Machine-learning estimates, not calculations

{"formula": "film of rhombohedral Ti₅Al₂C₃(0001) on cubic Laves phase LuIr₂(110)", "xc": "ML-estimated r²SCAN+rVV10", "work of interfacial separation [J/m^2]": 5}
{"formula": "Fd-3m MgAl2O4(110) on Fm-3m Li2S(110)", "xc": "ML-estimated r²SCAN+rVV10", "work of interfacial separation [J/m^2]": 1.3}